Machine-learning estimates, not calculations

Q: What does surrogate HSE06 give for the nearest-neighbour pair of Cd on the Zr sublattice and substitutional N on the O site in baddeleyite (ZrO2)?
A: The fixed-charge binding energy (q = +5) is 1.89 eV.

Q: What does ML-predicted HSE06 give for the Re_Al-Al_i complex in θ-Al2O3 (remark: shallow levels aren't counted)?
A: The transition level above valence band (+5/+4) is 1.08 eV.

Task: estimate the ML-estimated HSE06 result for K substituting for Si next to an extra, interstitial Li atom in β-Si3N4 (remark: shallow levels aren't counted).
Answer: 0/-1 thermodynamic level (from VBM) 1.74 eV

Task: estimate the surrogate HSE06 result for interstitial Cu in the first coordination shell of one Re atom in place of a host Al atom in zinc-blende AlAs.
Answer: binding energy of the pair in charge state +3 -0.5 eV

Task: estimate the estimated HSE06 result for hafnium on the gallium site paired with lithium in place of one zinc atom in crystalline InGaZnO4, with Ga and Zn ordered in rows.
Answer: binding energy associated with Hf_Ga(+1) + Li_Zn(0) → Hf_Ga–Li_Zn(+1) 0.15 eV

Q: What does ML-estimated HSE06 give for a nearest-neighbor pair of a F_i interstitial and Mg on the Zn site in zinc-blende ZnS?
A: The association energy for Mg_Zn(0) + F_i(+1) → Mg_Zn–F_i(+1) is 0.28 eV.

Q: What does ML-estimated HSE06 give for C substituting for O and one C atom in place of a host O atom on neighbouring sites in α-quartz GeO2?
A: The charge-conserving binding energy for C_O(0) + C_O(+1) → C_O–C_O(+1) is 4.5 eV.

Task: estimate the ML-HSE06 result for Cd on Cu's site next to Cd on Cu's site in cuprite Cu2O (remark: shallow levels aren't counted).
Answer: +2/+1 level, VBM-referenced 0.96 eV